crystal  symmetry  case  method  workfunction [eV]
Ca3ZnIn  P-62c  (10-12) surface  ML-r2SCAN  2.88
orthorhombic Hf2TiN  Immm  (011) slab  ML-r2SCAN  3.62
hexagonal Y3IrPtIn3  P-6  (10-10) slab  ML-r2SCAN  3.60
orthorhombic CoPTe  Pmn21  (010) slab  ML-r2SCAN  4.73
tetragonal Fe2Rh  I41/amd  (001) slab  ML-r2SCAN  4.32
orthorhombic SrAlIr  Imma  (011) slab  ML-r2SCAN  2.31
rhombohedral V3O2  R-3c  (11-23) slab  ML-r2SCAN  3.94
orthorhombic RuPdSi2  Pmma  (001) slab  ML-r2SCAN  4.65